## a-GePSe (atomic ratio Ge:P:Se = 6:39:55)
ML-r²SCAN with HSE06's shift results
remark: a learned potential made the glass; this method failed a lab check
predicted optical band gap (Tauc): 1.69 eV

## monoclinic sodium selenide (Na2Se5) in C2/m, monoclinic, 300 K
ML-r²SCAN+rVV10 results
κ_lat without phonon-isotope scattering: 1.02 W/(m K)

## monoclinic K2Y(CO3)(PO4) in P21/m, monoclinic
ML-DFT (r2SCAN) results
electron band mass: 0.67 m₀

## HfTa14Nb in Cmmm, (151) surface
ML-RPBE results
adsorption energy of atomic hydrogen at the GGA-RPBE level: -0.91 eV

## Al7B18 in P6/mmm
ML-DFT (r2SCAN) results
predicted band gap: 0.00 eV

## Ag2MgSnTe4 in I-42m, (101) surface, from the bulk band edges
ML-hybrid DFT (HSE06) results
ionization potential (IP): 5.68 eV

## triclinic NdGa7Cu8Ru3O21 in P1, triclinic
ML-DFT (r2SCAN) results
bulk modulus B_0: 165 GPa

## F-43m InAs(110) on Pmc21 AlInN2(010) [wurtzite (10-10)]
ML-r²SCAN+rVV10 with HSE06 band edges results
ΔE_v (InAs relative to AlInN2): 1.30 eV